Fr2CaP3I14Br5 in R-3 by ML-r2SCAN+rVV10 => valence-band separation E_v1 − E_v2 0.007 eV
Cs2In7Ga7Se36 in Fdd2 by ML-r2SCAN+rVV10 => valence-band separation E_v1 − E_v2 0.001 eV
HfP2O7 (hafnium pyrophosphate) in Fddd by ML-r2SCAN+rVV10 => valence-band separation E_v1 − E_v2 0.003 eV
Tl(HF)2(VF6)F2 in P21/c by ML-r2SCAN+rVV10 => valence-band separation E_v1 − E_v2 0.000 eV
CsMg2AgAs2O8 in I-42m by ML-DFT-r2SCAN => valence-band separation E_v1 − E_v2 0.239 eV
Ni2Sc(CO3)(PO4) in P21/m by ML-DFT-r2SCAN => valence-band separation E_v1 − E_v2 0.004 eV
C10H12IF3O in P-1 by ML-r2SCAN+rVV10 => valence-band separation E_v1 − E_v2 0.048 eV
C28H30P4O4 in P-1 by ML-r2SCAN+rVV10 => valence-band separation E_v1 − E_v2 0.097 eV
MgZn3Te4 in P-43m by ML-r2SCAN+rVV10 => valence-band separation E_v1 − E_v2 0.000 eV
Tl2PdP2O7 in C2/c by ML-DFT-r2SCAN => valence-band separation E_v1 − E_v2 0.014 eV
Cs3NaZn2Sn2 in Pm by ML-DFT-r2SCAN => valence-band separation E_v1 − E_v2 0.518 eV
Ba2CaAs2 in Ibam by ML-r2SCAN+rVV10 => valence-band separation E_v1 − E_v2 0.183 eV
RbAg3ZrS4 in P-43m by ML-r2SCAN+rVV10 => valence-band separation E_v1 − E_v2 0.002 eV
Ca4SnAs4 in P-43n by ML-r2SCAN+rVV10 => valence-band separation E_v1 − E_v2 0.001 eV
MgHg2Zn2S5 in I-4m2 by ML-r2SCAN+rVV10 => valence-band separation E_v1 − E_v2 0.000 eV
C8H4BaO4 in P21/c by ML-r2SCAN+rVV10 => valence-band separation E_v1 − E_v2 0.000 eV